Rough figures, taken from calculations and perturbed at random

approximate HSE06 predicts that a nearest-neighbor pair of an O vacancy and substitutional La on the Hf sublattice in HfO2 in Pca21 has a +2/+1 level, VBM-referenced of -0.22 eV.
approximate HSE06 gives an extra H atom between lattice sites and the C monovacancy on neighbouring sites in 4H-SiC a binding energy (positive if they attract) (v_C(+1) + H_i(-1) → v_C–H_i(0)) of 2.59 eV.
approximate HSE06 predicts that As on Si's site next to C on Si's site in diamond cubic Si in Fd-3m has a (0/-1) level measured from the valence band maximum of 0.52 eV.
approximate HSE06 gives Na_int [+1] in Al2O3 (corundum) a kinetic barrier to long-range diffusion (within the (0 0 1) plane) of 2.51 eV.
approximate HSE06 predicts that a complex of W at a Hf site and a vacancy on the O site in HfZrO4 in Pc (an ordered alloy) has a ε(+4/+3) − E_V of 2.38 eV.
approximate r2SCAN meta-GGA gives interstitial vanadium diffusion in hexagonal boron nitride (doubly positive, unpaired electrons: 3) an energy barrier for migration within the (0 0 1) plane of 1.53 eV.
approximate HSE06 gives a complex of Si at a site normally held by Zr and one Si atom in place of a host Zr atom at nearest-neighbour separation in monoclinic ZrO2 a ε(+1/0) above the valence band maximum of 0.63 eV.
approximate r2SCAN gives La migration by the interstitial mechanism in In2O3 in Ia-3 (bixbyite, charge +3) a long-range migration barrier (in all three dimensions) of 2.23 eV.
approximate r2SCAN gives mobile interstitial Fe in the 0 charge state in SiGe (ordered zinc-blende, unpaired electrons: 2) (remark: The search reached its limit of time before it had tried every likely hop, so a lower path is likelier than usual) a migration barrier (in all three dimensions) of 0.5 eV.
approximate HSE06 predicts that the In_Ga-H_i complex in zinc-blende GaAs has a +1/-1 level relative to the VBM of 1.11 eV.
approximate HSE06 gives the Cl_O substitutional defect in the first coordination shell of Sn on the Ga sublattice in beta-Ga2O3 in C2/m a binding energy, neutral complex from neutral partners of -0.35 eV.
approximate HSE06 predicts that F on S's site next to F on S's site in bulk 2H-MoS2 has a transition level above valence band (+1/0) of 0.13 eV.